ML estimates for real and hypothetical materials (not first-principles results).

Task: estimate the ML-r2SCAN result for Mg8B5N10Br in R3, rhombohedral.
Answer: energy difference between the first and second conduction bands 1.64 eV